Source of all values: a machine-learned model estimating the named method's output, not calculations or measurements. Some random noise has been added.

The interface segregation energy (lowest-energy interface site minus semiconductor bulk site) obtained with ML-r2SCAN for substitutional N on the Si site at the buried interface of TaGe2-covered Si(110) (remark: an idealized interface) is -2.6 eV.
As for an interstitial Ni atom where NbGe2 meets Si(001) (remark: an idealized interface), the energy of segregation (dopant at the optimal interface site minus dopant in the semiconductor) with ML-r2SCAN comes out at about -1.2 eV.
The entry for the TiGe2 (C54)/Ge(111) interface with In at a site normally held by Ge (remark: an idealized interface) records the ML-r2SCAN interface segregation energy (referenced to the dopant inside the semiconductor, negative if the best interface site attracts it) as -0.7 eV.
Entry for an interface between Rh2Ge and Si(001) containing a single Li interstitial (remark: an idealized interface): ML-r2SCAN segregation energy per dopant atom = about -1.4 eV.
The ML-r2SCAN data give the segregation energy (final minus initial energy as the dopant leaves the semiconductor interior for the best interface site) for Sn on the Si sublattice at the interface of Si(110) with an overlayer of VN (remark: an idealized interface) as about -0.28 eV.
The ML-r2SCAN value of the bulk-to-interface segregation energy for the Zr5Si3/Si(111) interface with one Sc atom in an interstitial position (remark: an idealized interface) is about -2.45 eV.
The best-site segregation energy (interface minus semiconductor interior) obtained with ML-r2SCAN for Be on a host lattice site at the Nb3Ge/Si(001) interface (remark: an idealized interface) is about -2.1 eV.
Entry for the Co interstitial at the interface that Si(111) forms with VN (rock salt) (remark: an idealized interface): ML-r2SCAN interface segregation energy (referenced to the dopant inside the semiconductor, negative if the best interface site attracts it) = -0.9 eV.
Applied to W at an interstitial site at the buried interface of Zr-covered Si(111) (remark: an idealized interface), ML-r2SCAN gives the segregation energy (best interface site versus semiconductor bulk, negative values favour pile-up) as about -3.8 eV.
